Surrogate-model predictions for real and hypothetical materials (not first-principles results):

triclinic C8H6N4 in No. 2 | ML-r2SCAN+rVV10 | me* 4.3 m0
orthorhombic Na2TbMoO8As in No. 73 | ML-r2SCAN meta-GGA | me* 3.1 m0
ScBi2O4Br in P4/mmm | ML-r2SCAN meta-GGA | me* 0.29 m0
monoclinic Cr2AlKO8 in No. 14 | ML-r2SCAN meta-GGA | me* 9.4 m0
TiAl2B28 in P1 | ML-r2SCAN meta-GGA | me* 1.03 m0
triclinic C8H8Cu3I3Ru6Se in No. 2 | ML-r2SCAN+rVV10 | me* 3.1 m0
cubic Pb5Rb2Br2O5 in No. 199 | ML-r2SCAN+rVV10 | me* 0.68 m0
NiGeO3 in Pmma | ML-r2SCAN+U | me* 0.39 m0
Al2Zr2O7 in C2/m | ML-r2SCAN meta-GGA | me* 1.37 m0
trigonal Cr3SBr7 in No. 156 | ML-r2SCAN+U+rVV10 | me* 1.76 m0
spinel Y2MgTe4 | ML-r2SCAN+rVV10 | me* 0.35 m0
C30H22Br8Ca2Ru4O12 in P-1 | ML-r2SCAN+rVV10 | me* 15.9 m0
Zn2TeS in Cm | ML-r2SCAN+rVV10 | me* 0.166 m0
tetragonal Be3P2 in No. 137, carriers: both | ML-HSE06 with spin-orbit coupling where it matters | me* 0.32 m0
triclinic (CoO)2(Hf2O4)(OH)2·2H2O in No. 2 | ML-r2SCAN+U+rVV10 | me* 9.0 m0
ZnCr2ZrSe6 in P-1 | ML-r2SCAN+rVV10 | me* 0.88 m0
monoclinic Sn3Zn3Rb2CsCl15 in No. 12 | ML-r2SCAN+rVV10 | me* 0.95 m0
cubic CaBaTe2 in No. 227 | ML-r2SCAN+rVV10 | me* 0.39 m0
orthorhombic PdCd2Tl2Hf3S10 in No. 69 | ML-r2SCAN+rVV10 | me* 0.82 m0
cubic Nb3P6N11 in No. 213 | ML-r2SCAN meta-GGA | me* 2.9 m0
orthorhombic Hg2Cs2RbCl5 in No. 71 | ML-r2SCAN+rVV10 | me* 0.50 m0
monoclinic Sn3ZrKBS2F10 in No. 11 | ML-r2SCAN+rVV10 | me* 1.22 m0
LiAgPuBr6 in P-31c | ML-r2SCAN+rVV10 | me* 15.9 m0
orthorhombic BaFrKH4 in No. 63 | ML-r2SCAN meta-GGA | me* 0.61 m0
monoclinic TlNaRb2As2 in No. 12 | ML-r2SCAN+rVV10 | me* 0.180 m0
monoclinic LaCuSbO6 in No. 15 | ML-r2SCAN+U | me* 7.5 m0
orthorhombic BiSbSnO5 in No. 55 | ML-r2SCAN+U | me* 0.69 m0
KP7 in P-1 | ML-r2SCAN meta-GGA | me* 1.16 m0
orthorhombic MoRbOF3 in No. 62 | ML-r2SCAN+U | me* 7.3 m0
tetragonal TiYRuO6 in No. 102 | ML-r2SCAN+U | me* 2.37 m0
hexagonal Ni3Mg2O8 in No. 186 | ML-r2SCAN+U | me* 1.47 m0
orthorhombic GaScCa2Te5 in No. 36 | ML-r2SCAN+rVV10 | me* 0.38 m0